# Properties predicted by machine learning for known or invented materials (not calculations)

* Bi3SrZr3 [P63/m, No. 176]: ML-r2SCAN+rVV10 cohesive energy with spin-orbit coupling 4.23 eV/atom
* SiTe5Y6 [C2/m, No. 12]: ML-r2SCAN cohesive energy with spin-orbit coupling 4.82 eV/atom